Estimates, from a fitted model

Columns: ML-estimated formation enthalpy per atom [eV/atom]; ML-estimated volume modulus [GPa]; ML-estimated highest phonon frequency ω_max [cm⁻¹]
Ca$_{2}$La$_{2}$Cu$_{5}$O$_{10}$ | -2.12 114 621
Al$_{2}$O$_{2.4}$Se$_{0.6}$ | -3.01 133 811
Rb$_{2}$KSbCl$_{6}$ | -1.72 14.2 280
CsRbSe (No. 129) | -1.31 15.1 112
Fe$_{0.85}$Cd$_{0.15}$N$_{0.91}$ | -0.10 154 702
MnBr$_{2}$Se$_{2}$N$_{4}$ | 0.07 15.1 1330
MnPdO$_{4}$ | -1.13 155 699
I$_{3}$Si$_{4}$ | -0.22 17.5 534
orthorhombic perovskite TmO$_{3}$Rh | -2.52 202 653
H3Sr | -0.45 38.5 1633
Tm$_{2}$MgIrO$_{6}$ | -2.86 176 695
HfSbNCl$_{6}$ | -1.27 14.6 806
Na3Sn | -0.24 19.6 191
Sc$_{0.6}$Fe$_{1.4}$TiO$_{5}$ | -2.70 176 760
YP$_{4}$ (No. 62) | -0.75 70 487
H$_{11}$K$_{3}$Si$_{2}$ | -0.17 15.5 1986
NaS$_{4}$Cl | -0.55 13.9 507
Na$_{2}$Nb$_{2}$SO$_{8}$ | -2.37 54 1085
Sc$_{3}$ReO$_{3}$F$_{10}$ | -3.41 66 940
FeAg3 | 0.17 105 196
Ru$_{5}$In$_{24}$ | -0.15 70 215
K$_{3}$BH$_{6}$ | -0.36 14.7 2228
Ti$_{4}$SmRu$_{5}$ | -0.63 181 312
SnO$_{4}$ | -0.90 62 1021